At the ML-r2SCAN+rVV10 with HSE06 band edges level, Fm-3m PbSe(100) on P3121 Te(10-10) shows a VBO (PbSe relative to Te) of 0.13 eV.
At the ML-DFT-r2SCAN level, Ag3Au3In2(001) in No. 47 shows an E_vac − E_F of 4.44 eV.
At the ML-r2SCANh level, Nd2BiPF4 in No. 9 shows a static dielectric constant ε_0 of 22.8.
According to ML-r2SCAN on a learned potential's paths, Se migration by the interstitial mechanism in Be4Nb6CdSe32 in P212121 (path: the easiest) has an E_m of 0.57 eV.
According to ML-DFT-r2SCAN, Dy3Er2S6(110) in No. 12 has a γ_surf of 0.95 J m-2.
According to ML-r2SCAN+rVV10, AgZn3Pd(PO4)3(001) in No. 74 has a γ_surf of 0.92 J m-2.
According to ML-DFT-r2SCAN, Al2Te3(112) in No. 141 has a γ_surf of 0.23 J m-2.
According to ML-r2SCAN+rVV10, 2L-Ni2BiTe2 (remark: this method failed a lab check) has a reversible work of separation per unit interface area of 0.443 J m-2.